Output of a DFT surrogate for possibly hypothetical materials (not simulated directly).

| formula | space group | case | method | remark | result |
|---|---|---|---|---|---|
| Cd4ZnS5 | P1 | at 300 K | ML-r2SCAN | - | isotopically pure κph 7.6 W m⁻¹ K⁻¹ |
| GaZn2AgO4 | I-42m, no. 121 | (001) surface, from the bulk band edges | ML-r2SCAN | - | ionisation energy 5.36 eV |
| Zn2Mg4As3N9 | C2/m, no. 12 | - | ML-r2SCAN | - | clamped-ion dielectric permittivity ε(∞) 4.82 |
| Pt2Os2IrCa4 | I212121, no. 24 | - | ML-r2SCAN | - | ħω_p 3.64 eV |
| I-doped Ag at 800 K | - | - | ML-r2SCAN | - | Gibbs free energy of grain boundary segregation -0.60 eV |
| MgPdY2 | Fm-3m, no. 225 | - | ML-r2SCAN | - | enthalpy of formation -0.45 eV/atom |
| rock-salt holmium nitride | - | (100) surface | ML-r2SCAN | 4f levels left out | ionisation energy 3.30 eV |
| Fm-3m CaS(100) on Fm-3m ThO2(111) | - | - | ML-r²SCAN+rVV10 with HSE06 band edges | - | VBO (CaS − ThO2) 1.63 eV |
| Cs4Mg3H6Ir4 | R-3c, no. 167 | - | ML-r²SCAN+rVV10 | - | enthalpy of formation -0.20 eV/atom |
| TlYC2O6 | C2/c, no. 15 | - | ML-DD-r²SCANH with spin-orbit coupling | - | predicted band gap Eg 7.24 eV |
| Ti2AlC–AlGaN2(0001) interface | - | - | ML-r²SCAN with HSE06 band edges | this method failed a lab check | electron injection barrier 1.71 eV |
| P-3m1 SrMg2Sb2(0001) on I41/amd TbVO4(110) | - | - | ML-r²SCAN+rVV10 with HSE06 band edges | 4f levels left out | VBO (SrMg2Sb2 − TbVO4) 4.22 eV |
| Ca2La3 | R-3m, no. 166 | (11-20) surface | ML-r2SCAN | - | surface energy 0.65 J/m2 |
| GaLaBa2Se5 | Cmc21, no. 36 | - | ML-r²SCAN and r²SCAN+rVV10 | - | εs 13.3 |
| interface between a-Y0.5Ho0.5O1.09N0.27 and 1L MoS2 | - | - | ML-r²SCAN with hybrid band edges | a learned potential made the glass; this method failed a lab check; 4f levels left out | conduction-band offset ΔEc (Y0.5Ho0.5O1.09N0.27 minus MoS2) 2.79 eV |
| amorphous MgO-TiO2-Y2O3 (32.5 mol% TiO2 and 4.7 mol% Y2O3, balance MgO) | - | - | ML-HSE06 | a learned potential made the glass | predicted E_gap (incl. tail states) 4.48 eV |